{"compound": "lanthanum pentaphosphate", "space_group": "R-3m, No. 166", "method": "ML-r²SCAN", "formation energy [eV atom⁻¹]": -2.54}
{"compound": "Ta3AuSi", "space_group": "Cm, No. 8", "method": "ML-r²SCAN", "formation energy [eV atom⁻¹]": -0.32}